amorphous Al₂₀.₇Ti₁₁.₇Mg₆.₆O₆₁; ML-r²SCAN (remark: a learned potential made the glass); static relative permittivity: 13.4
amorphous Zr₃₁.₄Bi₂.₄O₆₆.₃; ML-r²SCAN+rVV10 (remark: a learned potential made the glass); mass density ρm: 5.78 g/cm³
MgPt₃Ga₂ (C2/m); ML-r²SCAN; Drude plasma frequency: 4.91 eV
NiMnO(BO3) (Pc); ML-r²SCAN+U and HSE06; total (electronic + ionic) dielectric constant: 9.6
rhombohedral ZnPtF₆(011̄2) covered by tetragonal NbAs(001); ML-r²SCAN+rVV10 with HSE06 band edges (remark: this method failed a lab check); φBn: 1.15 eV
Nd₂PdPb (P2₁/m); ML-r²SCAN; shear modulus G: 25.6 GPa
amorphous Si46B22Al22La10 oxynitride with 17% N; ML-r²SCAN+rVV10 (remark: a learned potential made the glass); mass density ρm: 2.97 g/cm³
ordered Sc₀.₅In₀.₅N (P6̄m2); ML-r²SCAN; shear modulus G: 64 GPa
Li8TiO6 (R-3); ML-r²SCAN; formation energy per atom: -2.33 eV/atom
amorphous La52Ta25Al23 oxide; ML-r²SCAN with HSE06's shift (remark: a learned potential made the glass; this method failed a lab check); predicted Tauc band gap: 5.25 eV
BiCd₂VO₆ (Cmc2₁); ML-r²SCAN; hole effective mass: 3.7 m₀
CrBi₂₅MnThSe₁₈S₃(11̄0) surface (P1); ML-RPBE; RPBE ΔE_ads(*H): 0.40 eV